Approximate values from a learned model for known or invented materials (not calculations)

* ScAlBi10RuAu12 in P3, no. 143: ML-r2SCAN meta-GGA lowest of the three principal unscreened plasma energies 3.32 eV
* Ca9Sn13Sb6OsRh27 in P-62m, no. 189: ML-r2SCAN meta-GGA lowest of the three principal unscreened plasma energies 1.51 eV
* Sc2Ni in Pnma: ML-r2SCAN meta-GGA lowest of the three principal unscreened plasma energies 1.93 eV
* YCd2 in P6/mmm: ML-r2SCAN meta-GGA lowest of the three principal unscreened plasma energies 4.56 eV
* Mn3Co2Rh in P4/mmm, no. 123: ML-r2SCAN meta-GGA lowest of the three principal unscreened plasma energies 3.72 eV
* Hf4ZnC2P in P-6m2, no. 187: ML-r2SCAN meta-GGA lowest of the three principal unscreened plasma energies 1.70 eV
* Sn8In2Au in Immm, no. 71: ML-r2SCAN meta-GGA lowest of the three principal unscreened plasma energies 5.75 eV
* SiHPd9O in P-62m: ML-r2SCAN meta-GGA lowest of the three principal unscreened plasma energies 3.08 eV
* Pd4Te3 in I-43d: ML-r2SCAN meta-GGA lowest of the three principal unscreened plasma energies 3.21 eV
* La7Sb3 in P2_1/m, no. 11: ML-r2SCAN meta-GGA lowest of the three principal unscreened plasma energies 1.41 eV
* Mg16ZrZn6Co2Ni in Immm: ML-r2SCAN meta-GGA lowest of the three principal unscreened plasma energies 2.66 eV
* TaPdAl2 in P4/mmm, no. 123: ML-r2SCAN meta-GGA lowest of the three principal unscreened plasma energies 4.42 eV
* MgAg6Sn5 in Cmmm, no. 65: ML-r2SCAN meta-GGA lowest of the three principal unscreened plasma energies 6.42 eV
* Al3C in P6_322, no. 182: ML-r2SCAN meta-GGA lowest of the three principal unscreened plasma energies 4.86 eV
* BaZr3Al8 in Pbam, no. 55: ML-r2SCAN meta-GGA lowest of the three principal unscreened plasma energies 1.98 eV
* La2Zn9Ni3Ag9Pd3 in C2/m: ML-r2SCAN meta-GGA lowest of the three principal unscreened plasma energies 3.58 eV
* La2CuPt3Ge4 in P-4m2, no. 115: ML-r2SCAN meta-GGA lowest of the three principal unscreened plasma energies 3.48 eV
* Mg2AuGa2 in C2/m, no. 12: ML-r2SCAN meta-GGA lowest of the three principal unscreened plasma energies 4.92 eV
* Zr3Nb2 in P4/mmm, no. 123: ML-r2SCAN meta-GGA lowest of the three principal unscreened plasma energies 3.64 eV
* AgAu4Ga in Amm2, no. 38: ML-r2SCAN meta-GGA lowest of the three principal unscreened plasma energies 6.45 eV
* TaRh6Pt2 in C2/m: ML-r2SCAN meta-GGA lowest of the three principal unscreened plasma energies 4.02 eV
* Zr12In2Bi4AsP2N3 in P3m1, no. 156: ML-r2SCAN meta-GGA lowest of the three principal unscreened plasma energies 1.41 eV
* NbRuCuGa in I-4m2: ML-r2SCAN meta-GGA lowest of the three principal unscreened plasma energies 2.10 eV
* Hf3Ni7 in C2/m, no. 12: ML-r2SCAN meta-GGA lowest of the three principal unscreened plasma energies 2.28 eV